Estimated by a model fitted to DFT

Formula, Theory, Remark, Work of separation [J m-2]
P-6m2 NbN(10-10) on Pm-3m CoAl(100), estimated r2SCAN+rVV10, -, 4.61
MnSb(10-10) covered by Ti5Si3(10-10), estimated r2SCAN+rVV10, -, 2.71
Fd-3m SrPd2(111) on P63/mmc Ti2GaN(0001), estimated r2SCAN+rVV10, -, 2.65
MoO3(100) covered by PtGe2(110), estimated r2SCAN+rVV10, this method failed a lab check: work of separation, 0.58